# Machine-learning estimates for real and hypothetical materials

| Compound | Space group | Method | DOS(EF) [per eV per atom] |
|---|---|---|---|
| Pt2Sb3As | Pm | ML-r2SCAN | 0.204 |
| Ca3Mg4Sn4 | No. 71 | ML-r2SCAN | 0.142 |
| ScMn15Al8Rh11 | No. 176 | ML-r2SCAN | 0.409 |
| Cr3Fe3Ru8Rh10 | No. 147 | ML-r2SCAN | 0.87 |
| NiRuScIr | No. 160 | ML-r2SCAN | 0.79 |
| TlAuMnSe3 | No. 11 | ML-r2SCAN | 0.251 |
| Cu8RhGe2 | No. 12 | ML-r2SCAN | 0.329 |
| Sr3Au4Si2 | No. 148 | ML-r2SCAN | 0.406 |
| Bi2Pd3P2 | No. 160 | ML-r2SCAN | 0.351 |
| PdBe2F | No. 187 | ML-r2SCAN | 0.223 |
| AlZn17Fe3Sn2 | No. 204 | ML-r2SCAN | 0.324 |
| LaRh3 | C2/m | ML-r2SCAN | 0.78 |
| MgCoMnGa | No. 216 | ML-r2SCAN | 0.322 |
| Sr2ScZn2 | No. 71 | ML-r2SCAN | 0.73 |
| Cs3NaY4Sc8P4 | Pm | ML-r2SCAN | 0.541 |
| La25Sc2Ga3Si10N | No. 123 | ML-r2SCAN | 0.76 |
| Zr4W3Mo5 | No. 187 | ML-r2SCAN | 0.551 |
| LaTi6Zn7AgAu4 | No. 216 | ML-r2SCAN | 0.429 |
| Ba2PdGe | No. 11 | ML-r2SCAN | 0.184 |
| SrGaCu3Ge2 | P-6m2 | ML-r2SCAN | 0.315 |
| HfNi2B2 | No. 15 | ML-r2SCAN | 0.483 |
| Co2Bi2Pd6RhAu | No. 38 | ML-r2SCAN | 0.484 |
| La7SmIn14 | Imma | ML-r2SCAN | 0.535 |
| Pt7In12 | No. 2 | ML-r2SCAN | 0.318 |
| YMgZn17 | No. 160 | ML-r2SCAN | 0.235 |
| Sm2ScAg2 | No. 127 | ML-r2SCAN | 1.08 |
| Sr12GeAs3N4 | No. 6 | ML-r2SCAN | 0.290 |
| ScNb3Mn4Be4 | No. 115 | ML-r2SCAN | 0.535 |
| Y5Ag4In | P4/mmm | ML-r2SCAN | 0.629 |
| RhIrZn4Si2 | No. 187 | ML-r2SCAN | 0.164 |
| ScPdMg4 | P213 | ML-r2SCAN | 0.531 |
| Y6Mg5Ag | No. 65 | ML-r2SCAN | 0.94 |